According to ML-r²SCAN, La$_{3}$Al$_{3}$Ni$_{5}$Ge$_{7}$ (Cm, monoclinic) has a formation energy of -0.62 eV per atom. At the ML-r²SCAN level, Cu$_{4}$GaGe (Imma, orthorhombic) shows a formation energy of 0.02 eV per atom.